# Learned estimates of DFT results (not calculations)

crystal	symmetry	system	method	IP [eV]
Sr5P3H	P63/mcm	(0001) surface	ML-r2SCAN+rVV10	2.58
LiTl2ZnScTe4	R3m	(11-23) surface	ML-r2SCAN	4.69
H₂₇C₂₅N₅O₅	F4̄3m	(100) face	ML-r2SCAN+rVV10	5.42
BaZn(SO₄)₂	P3̄	(101̄2) face	ML-r2SCAN	7.59